{"compound": "GeSi2O2", "space_group": "C2", "method": "ML-r2SCAN meta-GGA", "average electron effective mass [m_e]": 0.5}